Ba<sub>15</sub>CaO<sub>48</sub>Ti<sub>12</sub>Zr<sub>4</sub> in R3m by ML-DFT-HSE06 → enthalpy of formation -3.28 eV/atom
BaPd on amorphous HfO2 by ML-DFT-r2SCAN (remark: a learned potential made the glass) → work of separation W<sub>sep</sub> without relaxation 1.96 J/m²
glassy GeSiTeS (atomic ratio Ge:Si:Te:S = 52:16:13:19) by ML-r2SCAN+D3 (remark: a learned potential made the glass) → E<sub>form</sub> -0.04 eV/atom
C<sub>5</sub>H<sub>11</sub>ClN<sub>4</sub>O in P2<sub>1</sub>, (H_N + N_H) defect complex, charge: 0 by ML-DFT-r2SCAN → energy cost of swapping two nearby atoms 0.98 eV
AuCd<sub>2</sub>O<sub>4</sub>Tl in I4/m by ML-r2SCANh → estimated energy gap 1.05 eV
glassy GeAsTeSe (atomic ratio Ge:As:Te:Se = 35:32:18:15) by ML-r2SCAN+D3 (remark: a learned potential made the glass) → estimated band gap E<sub>g</sub> excluding band-tail states 1.15 eV
Cu<sub>6</sub>Sn<sub>5</sub>(100)/WSi<sub>2</sub>(001) by ML-r2SCAN+rVV10 (remark: this method failed a lab check) → interface separation energy 2.31 J/m²
NaNdS<sub>5</sub>TbTm (100) surface in P2<sub>1</sub> by ML-RPBE → RPBE adsorption energy of C 4.57 eV
Se<sub>4</sub>SrY<sub>2</sub> in Fd-3m, neutral missing Y atom (v<sub>Y</sub>), μ_Y at the Y-rich limit by ML-r2SCAN+rVV10 → formation enthalpy 9.21 eV
AlP<sub>3</sub>Si<sub>4</sub> in I4/mmm by ML-DFT-r2SCAN → G-modulus 58 GPa
Cs<sub>2</sub>S(001) grown on AgGaTe<sub>2</sub>(101), coincidence cell 2 by ML-r2SCAN+rVV10 with HSE06 band edges → band offset VBM(Cs<sub>2</sub>S) − VBM(AgGaTe<sub>2</sub>) -0.26 eV
As<sub>3</sub>Cs<sub>3</sub>KLi<sub>8</sub>Sb in Pmmn by ML-r2SCAN+rVV10 → effective mass of electrons 0.34 m_0
GeSi<sub>15</sub>Zr<sub>48</sub> in P1 by ML-DFT-r2SCAN → plasma frequency ω<sub>p</sub> 1.48 eV
amorphous Si50Al50 oxide by ML-DFT-r2SCAN (remark: a learned potential made the glass) → E<sub>form</sub> -2.99 eV/atom
Ca<sub>2</sub>K<sub>3</sub>PaTe<sub>6</sub> in C2/m by ML-r2SCAN+rVV10 → enthalpy of formation -1.48 eV/atom
CaO<sub>16</sub>Pb<sub>3</sub>Ta<sub>4</sub> (010) surface in Pc, from the bulk band edges by ML-DFT-HSE06 → IP 7.00 eV
Cu1 S7 Sn1 Tb3 in P6_3, In replacing Sn by ML-DFT-HSE06 (remark: further charges may be stable; 4f levels left out) → charge-state transition level (+/0) referenced to the VBM 0.18 eV
HfGe deposited on CdS(10-10) by ML-DFT-r2SCAN → specific interfacial energy -0.23 J/m²
P63/mmc C(0001) on R-3m NaErS2(10-14) by ML-r2SCAN+rVV10 with HSE06 band edges (remark: this method failed a lab check; 4f levels left out) → n-type Schottky barrier 2.01 eV
amorphous As7Se55Te38 by ML-r2SCAN+rVV10 (remark: a learned potential made the glass) → volumetric mass density 4.97 g/cc
Cl<sub>9</sub>Cs<sub>3</sub>In<sub>2</sub> in P6<sub>3</sub>/mmc by ML-r2SCAN and r2SCAN+rVV10 → static dielectric constant 6.27
WSe5 in Cmmm, (131) surface by ML-RPBE → DFT-RPBE OH adsorption energy 0.68 eV
interface of PbHfO<sub>3</sub> with CaHfO<sub>3</sub>, (001) orientation, at the in-plane lattice constant of AgTaO<sub>3</sub> by an ML model of a dielectric-dependent hybrid with spin–orbit coupling (remark: this method failed a lab check) → band offset CBM(CaHfO<sub>3</sub>) − CBM(PbHfO<sub>3</sub>) 2.46 eV
Bi2 Fe1 Pt1 Zr2 in I-42d by ML-DFT-HSE06 → electronic part of the relative permittivity (ε<sub>el</sub>) 18.6
amorphous Hf53Si47 oxynitride with 20% N by ML-r2SCAN+rVV10 (remark: a learned potential made the glass) → volumetric mass density 6.35 g/cc
Bi<sub>6</sub>S<sub>6</sub>Se<sub>6</sub>Te in P-1 by ML-DFT-r2SCAN (remark: without LO-TO splitting) → ω<sub>max</sub>(Γ) 315 cm⁻¹
Co<sub>3</sub>MnO<sub>8</sub> (20-25) surface in R-3m by ML-r2SCAN+U → γ<sub>surf</sub> 1.33 J/m²
As<sub>6</sub>Ba<sub>3</sub>In<sub>3</sub>O<sub>8</sub>S<sub>16</sub> in P2<sub>1</sub> by ML-DFT-r2SCAN → compression modulus 24.4 GPa
Li<sub>5</sub>Ni<sub>3</sub>O<sub>15</sub>Sc<sub>5</sub>Zn<sub>2</sub> in P2<sub>1</sub>/m by ML-DFT-HSE06 → estimated energy gap 4.65 eV
R3m BaTiO3(11-20) on P42/mnm MnF2(100) by ML-r2SCAN+rVV10 (remark: this method failed a lab check) → interface separation energy 1.31 J/m²
Cu<sub>2</sub>MgSnS<sub>4</sub> (copper magnesium tin sulfide) in I-42m, vanadium-for-Mg substitution by ML-r2SCAN with HSE06 band edges (remark: further charges may be stable) → charge-state transition level (0/-) referenced to the VBM 1.74 eV
AgCu<sub>8</sub>SeZn<sub>16</sub> in P4/mmm by ML-DFT-r2SCAN → compression modulus 106 GPa